Estimated by a model fitted to DFT

1. ErMg(100) (Pm-3m)/Cu2HgGeS4(001) (I-42m) junction: ML-r2SCAN+rVV10 (remark: this method failed a lab check: work of separation) work of separation W_sep 4.2 J/m2